Calculated results with some random noise added

We ran approximate HSE06 on C at an interstitial site adjacent to O at an interstitial site in diamond cubic elemental silicon and found that its binding energy Eb (C_i^• + O_i^× → (C_i-O_i)^•, positive if bound) is 1.84 eV.
We ran approximate HSE06 on Hf-site Al adjacent to Hf-site Ta in orthorhombic hafnium(IV) oxide [Pca21, orthorhombic] and found that its binding energy Eb (Al_Hf′ + Ta_Hf′ → (Al_Hf-Ta_Hf)′′, positive if bound) is -0.26 eV.